Task: estimate the ML-r2SCAN+U result for MnPtGeO6 (space group P21).
Answer: mean electron effective mass 1.30 electron masses

Q: What does ML-DFT (PBEsol) give for the point defect Vac$_{\mathrm{In}}$ (q = 0) in InIrLa$_2$ (space group F$\bar{4}$3m) (In-rich)?
A: The formation energy is 1.34 eV.

Task: estimate the ML model of a dielectric-dependent hybrid + SOC result for a Ca$_{0.5}$Pb$_{0.5}$SnO$_3$/NaNbO$_3$ heterostructure grown on BaSnO$_3$(001) (remark: this method failed a lab check).
Answer: electron barrier from the first layer into the second -0.64 eV

Q: What does ML-r2SCAN+rVV10 give for Ga2Po2Se (space group Cc)?
A: The bulk modulus is 27.9 GPa.

Q: What does ML-r2SCAN+rVV10 give for amorphous Na$_{63}$Ta$_{37}$ (remark: a learned potential made the glass)?
A: The formation energy is 0.22 eV/atom.

Q: What does ML-DFT (r2SCAN) give for the (C_Ta + Ta_C) defect complex in Ta$_3$C$_2$ (space group R$\bar{3}$m) (charge: 0)?
A: The energy to exchange two nearby atoms is 13.70 eV.

Task: estimate the ML-DFT (r2SCAN) result for amorphous HfO$_2$ covered by Be$_3$Mo (remark: a learned potential made the glass; this method failed a lab check).
Answer: effective work function 3.66 eV

Task: estimate the ML-DFT (r2SCAN) result for the point defect Vac$_{\mathrm{O}}$ (q = 0) in HfBa$_4$O$_6$ (space group P6$_1$) (O-rich).
Answer: formation energy 6.33 eV

Q: What does ML-r2SCAN+rVV10 with HSE06 band edges give for Im-3 IrP3(100) on R-3 SbI3(0001)?
A: The valence offset (film less substrate) is 1.55 eV.

Task: estimate the ML-r2SCAN+rVV10 result for amorphous Ge$_{11}$In$_{12}$Se$_{77}$ (remark: a learned potential made the glass).
Answer: density 4.62 g/cm³

Task: estimate the ML-hybrid DFT (HSE06) result for RuP$_3$Se$_9$ (space group Cc).
Answer: electronic permittivity 8.2

Q: What does ML-hybrid DFT (HSE06) give for La2GeN3H (space group Immm)?
A: The estimated band gap is 0.84 eV.

Task: estimate the ML-r2SCAN+rVV10 result for the (123) surface of Cs2P2S6 (space group Immm).
Answer: surface energy 0.20 J/m²

Task: estimate the ML-r2SCAN+U result for MnNbP4O12 (space group C2/c) (remark: without LO-TO splitting).
Answer: highest zone-center phonon frequency 1293 cm⁻¹

Task: estimate the ML-r2SCAN+rVV10 result for HoNaFr$_2$Cl$_6$ (space group Fm$\bar{3}$m).
Answer: mean electron effective mass 1.41 electron masses

Q: What does ML-DFT (r2SCAN) give for β-Ga$_2$O$_3$(001) covered by VZn$_3$?
A: The interface energy is 1.24 J/m².

Task: estimate the ML-DFT (r2SCAN) result for the (01-14) surface of HfSeS (space group P-3m1).
Answer: surface energy 0.44 J/m²

Task: estimate the ML-r2SCAN+rVV10 with HSE06 band edges result for SnSe(100) [Pnma]/HoN(100), fit 2 (remark: 4f levels left out).
Answer: valence offset (film less substrate) 0.22 eV

Q: What does ML-DFT (r2SCAN) give for BaRh$_2$Se$_4$O$_{12}$ (space group P2/c)?
A: The hole mass is 4.8 m_e.

Q: What does ML-r2SCAN with HSE06 band edges give for VSi2 on 6H-SiC(0001) (remark: this method failed a lab check)?
A: The electron barrier is 1.21 eV.

Q: What does ML-DFT (r2SCAN) give for B1 Ba1 O4 Y1 (space group P2/c, monoclinic) (300 K)?
A: The isotopically pure lattice thermal conductivity is 2.08 W/(m K).

Task: estimate the ML-r2SCAN+rVV10 with HSE06 band edges result for P63/mmc Ti2AlN(10-10) on R-3m MgCN2(01-12) (remark: this method failed a lab check).
Answer: electron barrier 1.82 eV

Task: estimate the ML-r2SCAN with HSE06 band edges result for Sb on Ge's site in Mg2GeO4 (space group Fd-3m) (in the growth that favours it most) (remark: further charges may be stable).
Answer: formation energy with Fermi level in mid gap 0.23 eV

Q: What does ML-r2SCAN+U give for Ti$_2$LaCdO$_6$ (space group P2)?
A: The mean electron effective mass is 1.86 electron masses.

Q: What does ML-r2SCAN+rVV10 give for DyAgO$_2$ (space group R$\bar{3}$m)?
A: The bulk modulus is 123 GPa.

Q: What does ML-r2SCAN with HSE06 band edges give for NbIr on 3C-SiC(001) (remark: this method failed a lab check)?
A: The electron barrier is 0.64 eV.

Task: estimate the ML-DFT (r2SCAN) result for amorphous B$_{24}$Ta$_{72}$W$_4$ (remark: a learned potential made the glass).
Answer: density 15.21 g/cm³

Q: What does ML-DFT (r2SCAN) give for the (331) surface of CaRh$_2$Li (space group Fm$\bar{3}$m)?
A: The work function is 3.07 eV.

Task: estimate the ML-r2SCAN with HSE06 band edges result for the point defect F$_{\mathrm{O}}$ in SrZrP$_2$O$_8$ (space group P$\bar{1}$) (in the growth that favours it most) (remark: further charges may be stable).
Answer: formation energy with Fermi level in mid gap 0.36 eV

Task: estimate the ML-r2SCAN+rVV10 and HSE06 result for C$_{20}$H$_{13}$ClO$_2$S (space group P$\bar{1}$).
Answer: static dielectric constant 3.87

Q: What does ML-HSE06 + SOC give for an In$_{0.5}$Al$_{0.5}$As$_{0.9375}$Sb$_{0.0625}$/Hg$_{0.5625}$Cd$_{0.4375}$S heterostructure grown on InP(001) (remark: this method failed a lab check)?
A: The electron barrier from the first layer into the second is -0.95 eV.

Task: estimate the ML-r2SCAN+rVV10 result for PdAl2Se4 (space group I-42m).
Answer: mean linear thermal expansion at 300 K 7.3 ppm/K